MgTe6O13 in No. 148, (10-14) surface by ML-r²SCAN+rVV10 => ionization energy 5.96 eV
ReSi7O16 in P1 by ML-r²SCAN => bulk modulus B0 27.8 GPa
β-Al1.5In0.5O3/β-Al0.75In0.25GaO3 on β-Al0.25Ga1.75O3(−201) by an ML model of a dielectric-dependent hybrid + SOC (remark: this method failed a lab check) => valence-band offset (β-Al1.5In0.5O3 minus β-Al0.75In0.25GaO3) -0.09 eV
Pa3BiP6 in No. 166, Bi self-interstitial (Bi(i)), at the chemical potential limit most favorable to the defect by ML-r²SCAN+rVV10 with HSE06 band edges (remark: further charges may be stable) => defect formation energy with EF halfway between the VBM and CBM 1.89 eV